Surrogate-model predictions

| compound | space group | case | method | remark | result |
|---|---|---|---|---|---|
| alpha-Al2O3 | R-3c | Ag on Al's site next to Hf on Al's site | ML-estimated HSE | shallow levels aren't counted | (2-/-) CTL above the VBM 7.63 eV |
| alpha-quartz SiO<sub>2</sub> | P3<sub>2</sub>21, trigonal | substitutional Sn on the Si site paired with substitutional Zn on the Si site | ML-predicted HSE | shallow levels aren't counted | (0/+) CTL above the VBM 0.34 eV |
| 4H-SiC | - | C-site vacancy paired with Co in an interstitial position | ML-estimated HSE | - | pairing energy (V<sub>C</sub><sup>••</sup> + Co<sub>i</sub><sup>•</sup> ⇌ (V<sub>C</sub>–Co<sub>i</sub>)<sup>•••</sup>, positive means attraction) 0.05 eV |
| zinc-blende SiGe | F-43m | interstitial Cr next to interstitial O, an ordered alloy | ML-predicted HSE | - | pairing energy (neutral defects, positive means attraction) 0.54 eV |
| zinc-blende GaP | - | Ni in an interstitial position paired with Ni in an interstitial position | estimated HSE | shallow levels aren't counted | (0/+) CTL above the VBM 0.54 eV |
| monoclinic HfO<sub>2</sub> | - | substitutional I on the O site paired with substitutional In on the Hf site | ML-predicted HSE | shallow levels aren't counted | (4+/6+) CTL below the CBM 5.29 eV |
| cuprite Cu<sub>2</sub>O | - | substitutional F on the O site paired with substitutional F on the O site | estimated HSE | - | pairing energy (Fermi energy at the valence band edge, positive means attraction) -0.44 eV |
| CuAu-I ordered In<sub>0.5</sub>Ga<sub>0.5</sub>As | P-4m2, tetragonal | substitutional Lu on the In site paired with an As-site vacancy, an ordered alloy | estimated HSE | - | pairing energy (Fermi energy at mid-gap, positive means attraction) 0.18 eV |
| HfZrO4 | Pc | interstitial Co next to interstitial N, an ordered alloy | ML-HSE | shallow levels aren't counted | (-/0) CTL above the VBM 4.37 eV |
| zinc-blende GaAs | - | substitutional Te on the As site paired with Be in an interstitial position | ML-estimated HSE | - | pairing energy (neutral defects, positive means attraction) 0.27 eV |
| alpha-SnO | - | substitutional F on the O site paired with Li in an interstitial position | ML-predicted HSE | - | pairing energy (neutral defects, positive means attraction) -0.18 eV |
| ZrSiO4 | I41/amd | Ca on Si's site next to Mg on Si's site | estimated HSE | - | pairing energy (Fermi energy at mid-gap, positive means attraction) -1.26 eV |
| monoclinic ZrO<sub>2</sub> | - | substitutional Al on the Zr site paired with Ni in an interstitial position | ML-estimated HSE | - | pairing energy (Al<sub>Zr</sub>′ + Ni<sub>i</sub><sup>••</sup> ⇌ (Al<sub>Zr</sub>–Ni<sub>i</sub>)<sup>•</sup>, positive means attraction) 1.35 eV |
| C | Fd-3m | Zn migration by the interstitial mechanism, diamond-cubic, charge +2 | estimated r²SCAN | - | migration barrier 1.31 eV |
| zinc-blende ZnTe | - | diffusion of interstitial Au, q=+1 | ML-predicted HSE | - | migration barrier 0.39 eV |
| 2H-MoS2 | P63/mmc | vacancy of S next to interstitial Na | surrogate HSE | - | pairing energy (neutral defects, positive means attraction) 1.42 eV |
| alpha-quartz GeO<sub>2</sub> | P3<sub>1</sub>21, trigonal | substitutional Mg on the Ge site paired with H in an interstitial position | ML-predicted HSE | - | pairing energy (neutral defects, positive means attraction) 4.52 eV |
| CdTe | F-43m | In migration by the interstitial mechanism, zinc-blende, charge +3 | estimated HSE | - | migration barrier 1.1 eV |
| wurtzite AlN | - | substitutional Cl on the N site paired with Cl in an interstitial position | ML-HSE | - | pairing energy (Fermi energy at the conduction band edge, positive means attraction) 0.84 eV |
| zinc-blende BN | - | diffusion of interstitial Ru, q=+2 | surrogate r²SCAN | - | migration barrier 3.2 eV |
| wurtzite GaN | P63mc | Hf on Ga's site next to interstitial Li | ML-estimated HSE | - | pairing energy (Hf<sub>Ga</sub><sup>•</sup> + Li<sub>i</sub><sup>•</sup> ⇌ (Hf<sub>Ga</sub>–Li<sub>i</sub>)<sup>••</sup>, positive means attraction) -0.39 eV |
| rhombohedral LaAlO<sub>3</sub> | - | substitutional B on the Al site paired with substitutional Zr on the La site | estimated HSE | shallow levels aren't counted | (-/0) CTL above the VBM 5.3 eV |
| diamond-cubic Si | - | diffusion of the Li<sub>Si</sub>-V<sub>Si</sub> complex, q=0 | ML-estimated r²SCAN | - | migration barrier 1.43 eV |
| zinc-blende GaSb | - | Mn in an interstitial position paired with Ni in an interstitial position | ML-predicted HSE | shallow levels aren't counted | (0/+) CTL above the VBM 0.46 eV |